compound, theory, remark, work per unit area to separate the interface into two free surfaces [J m-2]
ZrSi2 (010) [Cmcm] on a HfGe2 (021) [Cmcm] substrate, ML-r2SCAN+rVV10, this method failed a lab check, 2.5
"Ni3C (01-12) [R-3c] on a Sr4P2O (001) [I4/mmm] substrate, fit 4", ML-r2SCAN+rVV10, this method failed a lab check, 2.0
AcOBr (001) [P4/nmm] on a SiO2 (10-10) [P3_221] substrate, ML-r2SCAN+rVV10, this method failed a lab check, 1.1
Y3TaO7 (100) [C222_1] on a MgS (100) [Fm-3m] substrate, ML-r2SCAN+rVV10, this method failed a lab check, 0.8
"BaSiN2 (010) [Cmce] on an Al2O3 (11-23) [R-3c] substrate, fit 2", ML-r2SCAN+rVV10, this method failed a lab check, 1.5
W2C (010) [Pbcn] on a SrTe (100) [Fm-3m] substrate, ML-r2SCAN+rVV10, this method failed a lab check, 1.5
"BeS (110) [F-43m] on a P (100) [Fd-3m] substrate, fit 3", ML-r2SCAN+rVV10, this method failed a lab check, 0.3
Ac (100) [Fm-3m] on a LaLuO3 (100) [Pnma] substrate, ML-r2SCAN+rVV10, this method failed a lab check, 1.3
P-6m2 WC(10-10) on P4/nmm LaOCl(001), ML-r2SCAN+rVV10, this method failed a lab check, 0.3
Co2FeAl (100) [Fm-3m] on a K2PtCl6 (100) [Fm-3m] substrate, ML-r2SCAN+rVV10, this method failed a lab check, 0.6
P-62m Pd2Ge(10-10) on P-31c Ti6O(10-10), ML-r2SCAN+rVV10, this method failed a lab check, 4.0
"SrTiO3 (100) [Pm-3m] on a TiSi (210) [Pnma] substrate, fit 4", ML-r2SCAN+rVV10, this method failed a lab check, 1.6